## HfTiS6 in P-1
ML-r²SCAN+rVV10 results
vibrational free energy (1000 K): -311 meV/atom

## Hf(PO4)F in C2/m, No. 12
ML-DFT-r2SCAN results
vibrational free energy (1000 K): -172 meV/atom

## Zn3Mo2PbO10 in P1, No. 1
ML-DFT-r2SCAN results
vibrational free energy (1000 K): -270 meV/atom

## GeSb2O6 in R3m
ML-DFT-r2SCAN results
vibrational free energy (1000 K): -210 meV/atom

## Y6SbPS12 in P-1
ML-DFT-r2SCAN results
vibrational free energy (1000 K): -354 meV/atom

## AcNbO4 in P2/c, No. 13
ML-DFT-r2SCAN results
vibrational free energy (1000 K): -245 meV/atom

## SmLaO3 in Pnma, No. 62
ML-r²SCAN+U results
vibrational free energy (1000 K): -302 meV/atom

## V7Si2 in P21/c, No. 14
ML-DFT-r2SCAN results
vibrational free energy (1000 K): -274 meV/atom

## BiRbSe2 in R3m, No. 160
ML-r²SCAN+rVV10 results
vibrational free energy (1000 K): -545 meV/atom

## Lu3ZrMn3Si3S14 in C2/c, No. 15
ML-r²SCAN+rVV10 results
vibrational free energy (1000 K): -335 meV/atom

## SnO in Pmn21, No. 31
ML-r²SCAN+rVV10 results
vibrational free energy (1000 K): -327 meV/atom

## CuBTe2 in C2/m, No. 12
ML-DFT-r2SCAN results
vibrational free energy (1000 K): -399 meV/atom